amorphous Si$_{0.78}$Ba$_{0.15}$Al$_{0.07}$O$_{0.81}$N$_{0.67}$; ML-r2SCAN (remark: a learned potential made the glass); static dielectric constant ε$_{0}$: 8.2